Q: What does an ML model of a learned potential give for amorphous Si78Sc12Mg10 oxide?
A: The density is 2.38 g/cm³.

Q: What does an ML model of a learned potential give for non-crystalline S0.72Si0.22Ge0.06?
A: The density is 1.79 g/cm³.

Task: estimate the ML model of a learned potential result for non-crystalline S0.6As0.28Ga0.12.
Answer: density 3.11 g/cm³

Task: estimate the ML model of a learned potential result for non-crystalline Se0.53Sb0.25Si0.17Ga0.05.
Answer: density 4.29 g/cm³

Q: What does an ML model of a learned potential give for non-crystalline Sr0.49Si0.26Al0.25O1.39?
A: The density is 3.63 g/cm³.

Task: estimate the ML model of a learned potential result for non-crystalline magnesium germanium oxynitride (Mg0.7Ge0.3O1.114N0.124).
Answer: density 3.34 g/cm³

Q: What does an ML model of a learned potential give for non-crystalline Sr0.62Si0.3Mg0.08O1.3?
A: The density is 3.91 g/cm³.

Task: estimate the ML model of a learned potential result for non-crystalline Se0.48Te0.38Ge0.14.
Answer: density 4.74 g/cm³